Estimated by a model fitted to DFT

Calculations on yttrium monosilicide (001) covered by nickel (111) with ML-estimated r2SCAN+rVV10 yield a work per unit area to separate the interface into two free surfaces of 3.1 J/m2.

With ML-estimated r2SCAN+rVV10, we obtain for calcium fluoride (111) covered by dicobalt silicide (100) (remark: this method failed a lab check: work of separation) a work per unit area to separate the interface into two free surfaces of 1.2 J/m2.

Calculations on NbAu<sub>2</sub> (10-10) covered by lanthanum antimonide (100) with ML-estimated r2SCAN+rVV10 yield a work per unit area to separate the interface into two free surfaces of 2.6 J/m2.

With ML-estimated r2SCAN+rVV10, we obtain for titanium trialuminide (101) covered by dinickel silicide (100) a work per unit area to separate the interface into two free surfaces of 4.3 J/m2.

Calculations on lanthanum (001) bonded to zirconia (−111) (baddeleyite structure) with ML-estimated r2SCAN+rVV10 (remark: this method failed a lab check: a work of adhesion's change between two substrates) yield a reversible work per unit area to separate the interface into two free surfaces of 1.5 J/m2.

Calculations on lithium phosphide (0001) covered by cobalt monogermanide (100) with ML-estimated r2SCAN+rVV10 (remark: this method failed a lab check: work of separation) yield a work per unit area to separate the interface into two free surfaces of 1.4 J/m2.

Calculations on distrontium silicide (001) covered by scandium monosulfide (100) with ML-estimated r2SCAN+rVV10 (remark: this method failed a lab check: work of separation) yield a work per unit area to separate the interface into two free surfaces of 0.6 J/m2.

Calculations on TbZn (110) covered by ditungsten carbide (010) with ML-estimated r2SCAN+rVV10 yield a work per unit area to separate the interface into two free surfaces of 3.9 J/m2.

Calculations on osmium (0001) bonded to lanthanum gallate (120) (orthorhombic perovskite structure) with ML-estimated r2SCAN+rVV10 (remark: this method failed a lab check: a work of adhesion's change between two substrates) yield a reversible work per unit area to separate the interface into two free surfaces of 1.5 J/m2.

With ML-estimated r2SCAN+rVV10, we obtain for titanium hydride (101) covered by Ti<sub>3</sub>O (10-10) a work per unit area to separate the interface into two free surfaces of 2.7 J/m2.

With ML-estimated r2SCAN+rVV10, we obtain for Fm-3m Pd(100) on Pm-3m TbHg(111) a work per unit area to separate the interface into two free surfaces of 3.9 J/m2.

With ML-estimated r2SCAN+rVV10, we obtain for I4/mmm Y2BiO2(001) on F-43m ZnS(110) (remark: this method failed a lab check: work of separation) a work per unit area to separate the interface into two free surfaces of 1.6 J/m2.